# Approximate values from a learned model

AlCu$_2$In$_3$Li$_4$Mg$_4$Pt$_2$ (Cmm2), (100) surface by ML-r²SCAN => surface energy 1.06 J/m2
La$_2$O$_6$Se (C2/c), (310) surface by ML-r2SCAN+rVV10 => surface energy 0.83 J/m2